{"compound": "tetragonal CaZnSc3", "space_group": "I4mm, #107", "method": "ML-DFT-PBEsol", "electrical resistivity at 300 K [μΩ cm]": 88}